Machine-learning estimates (not simulated directly):

amorphous Al56Ta31Ti13 oxide by ML-r²SCAN (remark: a learned potential made the glass) → energy of formation -3.0 eV atom⁻¹
non-crystalline 97SiO2·3TiO2 by ML-r²SCAN (remark: a learned potential made the glass) → energy of formation -2.9 eV atom⁻¹
amorphous Mg39Al33Ta23Y5 oxide by ML-r²SCAN (remark: a learned potential made the glass) → energy of formation -3.0 eV atom⁻¹
non-crystalline 50.8SiO2·41.1MgO·8.1Sc2O3 by ML-r²SCAN (remark: a learned potential made the glass) → energy of formation -3.0 eV atom⁻¹
non-crystalline Si0.55Y0.22Al0.17Ti0.06O1.404N0.267 by ML-r²SCAN (remark: a learned potential made the glass) → energy of formation -2.8 eV atom⁻¹
non-crystalline Ge25Sb8Te46O21 by ML-r²SCAN+D3 (remark: a learned potential made the glass) → energy of formation -0.3 eV atom⁻¹
non-crystalline Si19Sb7Se74 by ML-r²SCAN+D3 (remark: a learned potential made the glass) → energy of formation -0.2 eV atom⁻¹
non-crystalline As20Sb10S70 by ML-r²SCAN+D3 (remark: a learned potential made the glass) → energy of formation 0.0 eV atom⁻¹
non-crystalline Nb22Ga12Sb22Se35S9 by ML-r²SCAN+D3 (remark: a learned potential made the glass) → energy of formation -0.6 eV atom⁻¹
amorphous Mg34Si27Ti23Sr16 oxide by ML-r²SCAN (remark: a learned potential made the glass) → energy of formation -3.1 eV atom⁻¹
non-crystalline Ga60Si33S7 by ML-r²SCAN+D3 (remark: a learned potential made the glass) → energy of formation -0.4 eV atom⁻¹
non-crystalline As29Sb21S50 by ML-r²SCAN+D3 (remark: a learned potential made the glass) → energy of formation -0.1 eV atom⁻¹